Rough figures, taken from calculations and perturbed at random

compound; symmetry; system; method; remark; result
Hf0.5Zr0.5O2 in hafnia's polar orthorhombic form, with Hf and Zr in alternate (001) planes; -; silicon atom occupying a hafnium site; approximate HSE06; -; ε(0/-1) − E_V 4.78 eV
polar orthorhombic HfO2; -; missing Hf atom; approximate HSE06; "the host may rearrange around v_Hf(-1); v_Hf can rearrange into a lower defect"; transition level for -1/-2 relative to the VBM 1.77 eV
diamond cubic Si; Fd-3m; nearest-neighbour configuration of an extra Ni atom between lattice sites and one Al atom in place of a host Si atom; approximate HSE06; at or just beyond a band edge in HSE06; ε(+1/0) referenced to the valence band edge -0.36 eV
wurtzite AlN; P63mc; Zr_Al substitution; approximate HSE06; -; ε(0/-1) above the valence band maximum 5.17 eV